Predictions of a model fitted to DFT for real and hypothetical materials (not first-principles results):

[ML-r2SCAN, quasi-harmonic to first order] Ag2 Hg1 Si1 Te4 [I-4]: mean linear thermal expansion at 300 K by r2SCAN = 7.4 10⁻⁶/K